Approximate values from a learned model (not first-principles results)

crystal, symmetry, method, shear modulus [GPa]
Pd₃S₂₁Ag₂Au₁₀, C2/m, ML-PBEsol, 17
CuSi₅S₈, P4̄2m, ML-r²SCAN+rVV10, 20
mercury zinc aluminum sulfide (HgZn₂Al₄S₉), P3m1, ML-r²SCAN+rVV10, 30
neodymium copper nickel oxide (Nd₂Cu₃Ni₃O₉), Fmm2, ML-r²SCAN+U, 58
vanadium selenide (V₅Se₈), P1̄, ML-r²SCAN+rVV10, 42
GaPb₄ intermetallic, I4/m, ML-r2SCAN, 7
Sc2Pt3W2Au, R-3m, ML-r2SCAN, 71
molybdenum boride (Mo₄B), P4/mmm, ML-r2SCAN, 120
ScAg8, I4/mmm, ML-r2SCAN, 28
mercury indium sulfide (Hg₃In₄S₈), P2₁/c, ML-r²SCAN+rVV10, 18
Pt₄Ga₃Sn intermetallic, P31m, ML-r2SCAN, 48
YZn₂H₃PbO₆, C2/c, ML-r2SCAN, 29
scandium hafnium arsenide (Sc₅HfAs₆), C2/m, ML-r2SCAN, 67
potassium vanadium nitride (KVN₂), I4̄2d, ML-r2SCAN, 36
Ni₂Cu intermetallic, I4/mmm, ML-r²SCAN+rVV10, 88
RhPt₆Pb₄ intermetallic, P6̄m2, ML-r2SCAN, 28
indium selenide (In₂Se), Imma, ML-r²SCAN+rVV10, 13
RbCa₇Si₃O₁₂F₃, P31c, ML-r2SCAN, 52
Ta4CuC, P213, ML-r2SCAN, 96
Y8Mg2NiPt, Imm2, ML-r2SCAN, 21
Sr2La2Ag2Hg3, P21/m, ML-r2SCAN, 13
InSb₂O₄Br, C2/m, ML-r2SCAN, 29
Al₂Ga₅Cu₁₀B₃S₂₀, I4̄, ML-r²SCAN+rVV10, 45
InTiPSe₅, C2/m, ML-r²SCAN+rVV10, 12